rhombohedral HfZr$_2$Am$_4$C$_6$ (R$\bar{3}$m); ML-DFT-r2SCAN; bandgap calculated with spin–orbit coupling (SOC) 0.00 eV
trigonal Mg$_2$ZnAs$_2$S$_8$ (P$\bar{3}$m1); ML-DFT-r2SCAN; hole effective mass in the ab plane 0.97 m_e
tetragonal Al$_3$Ni$_{12}$Sn (P4/mbm); ML-DFT-r2SCAN; Fermi-level density of states g(E$_F$) in the presence of SOC 0.595 per eV per atom
trigonal SrSbWO$_6$ (P312); ML-DFT-r2SCAN; vibrational contribution to the free energy at 298 K 32 meV per atom